{"formula": "crystalline Zr3NbN4/a-HfO2 interface", "xc": "ML-r2SCAN", "remark": "a learned potential made the glass; this method failed a lab check", "Φm,eff [eV]": 3.42}
{"formula": "C13Bi24", "sg": "P-3, trigonal", "xc": "ML-r2SCAN", "room-temperature resistivity [uOhm cm]": 56}